Predictions of a model fitted to DFT (not calculations):

When W on Mg's site in Mg3WN4 [Pmn21] is calculated with ML-hybrid DFT (HSE06) (remark: further charges may be stable), the transition level ε(-1/0) measured down from the CBM is 0.81 eV.

When Li2U3O20As4 [P-1] is calculated with ML-DFT (r2SCAN), the shear-wave speed c_s is 2.11 km/s.

We ran ML-DFT (r2SCAN) on Ti4ZrN [C2/c] and found that its Poisson ratio is 0.288.

When Mn7Ba24GeO40 [I-4m2] is calculated with ML-r²SCAN+U, the density-of-states mass of conduction electrons is 6.4 mₑ.